A fitted model's guesses for real and hypothetical materials (not calculations)

When Rb₆Ce₄Te₄Mo₃O (Pbam, no. 55) is calculated with ML-r²SCAN, the real part of the dielectric constant at a wavelength of 633 nm is 5.6.

We ran ML-r²SCAN on Ca₂TiPt₉ (P4/mmm, no. 123) and found that its real part of the dielectric constant at a wavelength of 633 nm is 3.4.

When Ag₄Al₃ (C2/m, no. 12) is calculated with ML-r²SCAN, the real part of the dielectric constant at a wavelength of 633 nm is -16.4.

When Mg15Ga2Si2As5 (P3m1) is calculated with ML-r²SCAN, the real part of the dielectric constant at a wavelength of 633 nm is 14.5.

We ran ML-r²SCAN on SrCu4Sb2 (R-3m) and found that its real part of the dielectric constant at a wavelength of 633 nm is 9.9.

We ran ML-r²SCAN on Rh₂Ir₃Se₈ (C2/m, no. 12) and found that its real part of the dielectric constant at a wavelength of 633 nm is 9.5.

We ran ML-r²SCAN on Ti3Rh2Pd2 (Imm2) and found that its real part of the dielectric constant at a wavelength of 633 nm is 8.9.

We ran ML-r²SCAN on FeRh₂Cd (P4/mmm, no. 123) and found that its real part of the dielectric constant at a wavelength of 633 nm is 1.7.